monoclinic Cs₃Bi₂SbV₂O₁₂ [No. 15] was studied in ML-r2SCAN, where its estimated band gap equals 3.47 eV.

Within ML-r2SCAN+rVV10 with HSE06 band edges, Zn(10-10)/1L Bi₂Se₃ (remark: this method failed a lab check) is found to have an n-type barrier height of -0.78 eV.

orthorhombic ZnGe₈S [No. 44] was studied in ML-r2SCAN, where its formation energy equals -0.11 eV/atom.

Within ML-r2SCAN, W3Cr on amorphous ZrO2 (remark: a learned potential made the glass) is found to have an unrelaxed work of adhesion of 3.16 J/m^2.